Hf$_3$Sc$_2$Si$_3$ (Cmcm); ML-r²SCAN; plasma frequency ω$_p$ 2.45 eV